Estimates, from a fitted model

Columns: ML-estimated band gap [eV]; ML-estimated rigidity modulus [GPa]
SbSBr0.8Cl0.2 = 2.1 12.0
BaSnP2 = 1.3 23.4
Gd0.11TePb0.89 = 0.44 23.3
Nb2SiS4 = 0.8 53
GeSb2 = 0.44 22.7
AlAgHg2Se4 = 1.0 16.3
SrGa2GeS6 = 3.2 22.5
ErIn2.6Ga0.4S6 = 1.9 26.9